formula & symmetry & system & theory & remark & result \\
\hline
Zn5Pd4In & P4/mmm & - & ML-r2SCAN & - & formation energy from the elements -0.44 eV/atom \\
amorphous Ge75Mg25 oxynitride with 32% N & - & - & ML-r2SCAN+rVV10 & a learned potential made the glass & material density 4.32 g/cc \\
WBH glass (atomic ratio W:B:H = 43:10:47, mass density 2.814 g cm⁻³) & - & - & ML-r2SCAN & a learned potential made the glass & zero-frequency dielectric constant 14.5 \\
Ba2SrY9 & P4/mmm & - & ML-r2SCAN & - & predicted bandgap energy 0.00 eV \\
NaRaSb & P-62m & Na migration by the vacancy mechanism, path: the easiest & ML-r2SCAN on a learned potential's paths & - & migration energy barrier 0.80 eV \\
La5Cu2Te12 & C2/m & neutral Te vacancy (V_Te), Te-rich conditions & ML-r2SCAN & - & energy of formation 0.39 eV \\
I4/mmm MoSi2(001) on R-3m RbPrSe2(10-11), fit 2 & - & - & ML-r2SCAN+rVV10 & this method failed a lab check & ideal work of separation 0.59 J m-2 \\
Cu3TaSeS3 & R3m & Cu-site Ni (Ni_Cu) & an ML model of the study of a defect (r2SCAN, against HSE06's band edges) & further charges may be stable & E_f(defect) at EF = (EV + EC)/2 for the most favorable chemical potentials 0.56 eV \\
Ag12HgS6 & R-3 & (01-12) surface & ML-RPBE & - & ΔE_O (RPBE) 2.31 eV \\
NbMoV2 & P-3m1 & - & ML-r2SCAN & - & ħω_p 5.30 eV \\
Ta3Au on CdS(0001) & - & - & ML-r2SCAN & - & interfacial energy σ 0.12 J m-2 \\
C13H20Br2N4Ni & P-1 & - & ML-r2SCAN+rVV10 & - & K0 13.0 GPa \\
ZrPdP & Pnma & - & ML-r2SCAN & - & direction-averaged coefficient of linear thermal expansion (CLTE) at 300 K 10.3 10⁻⁶/K \\
monolayer ZrSe2 on TaSe2 & - & - & ML-r2SCAN+rVV10 with HSE06 band edges & this method failed a lab check & electron Schottky barrier 0.64 eV \\
Zn4Tc35P21Au3 (10-1) & Cm & - & ML-PBEsol & - & electron work function 4.73 eV \\
film of crystalline Os on ZrO2 & - & - & ML-r2SCAN & a learned potential made the glass & rigid work of separation 1.74 J m-2 \\
PdIn2SiS6 & P1 & - & ML-r2SCAN+rVV10 & - & formation energy from the elements -0.64 eV/atom \\
crystalline IrNi on amorphous ZrO2 with 2 O/nm² between them & - & - & ML-r2SCAN & a learned potential made the glass & rigid work of separation 1.95 J m-2 \\
AuSb2As2 & C2/m & - & ML-r2SCAN+rVV10 & - & formation energy from the elements 0.03 eV/atom \\
RbScCo4CTeSe5 (111) & Cm & - & ML-r2SCAN & - & surface energy γ 0.42 J m-2 \\
Rb3GeTe3 & P21/c & - & ML-GW (G0W0@r2SCAN) & - & predicted bandgap energy 2.77 eV \\
I-4m2 KGa3(112) on P3221 SiO2(10-11), fit 2 & - & - & ML-r2SCAN+rVV10 & this method failed a lab check & ideal work of separation 1.99 J m-2 \\
V3Cr3B4 (102) & Amm2 & - & ML-r2SCAN & - & surface energy γ 3.61 J m-2 \\
SrCa3Mn2O8 & P4mm & - & ML-r2SCAN+U & - & predicted bandgap energy 1.14 eV \\
Y2In & P63/mmc & neutral In vacancy, In-rich & ML-r2SCAN & - & energy of formation 2.85 eV \\
Ti6V3BC3 & P41212 & - & ML-PBEsol + SOC & - & ρ(300 K) 127 μΩ-cm \\
Zr2O2SeS & P4/nmm & at 300 K & ML-r2SCAN & - & isotopically pure κph 11.3 W m⁻¹ K⁻¹ \\
NdYbS3 & Cmcm & - & ML-r2SCAN & 4f levels left out & predicted bandgap energy 0.03 eV \\
Eu2SiO4 & Pnma & - & ML-r2SCAN and HSE06 & - & total (electronic + ionic) dielectric constant 11.6 \\
Sr(111) deposited on SiO2(110) (rutile type) & - & - & ML-r2SCAN+rVV10 with HSE06 band edges & - & electron Schottky barrier 2.50 eV \\
SiAsSe glass (atomic ratio Si:As:Se = 13:22:65) & - & - & an ML model of a learned potential & - & mass density ρm 3.73 g/cc \\
MgIn2SnAs4 & I-42m & - & ML-r2SCAN+rVV10 & - & average lattice thermal conductivity κL at 300 K without isotope scattering (Boltzmann transport equation, r2SCAN) 13.2 W m⁻¹ K⁻¹ \\